Estimates for ideal, clean interfaces

I4/mmm WSi2(001) on Fm-3m TiN(100) by surrogate r2SCAN+rVV10 → separation work 1.73 J/m^2
hexagonal zinc (10-10) on a rhombohedral sodium yttrium sulfide (10-11) substrate by surrogate r2SCAN+rVV10 (remark: this method failed a lab check: work of separation) → separation work 0.58 J/m^2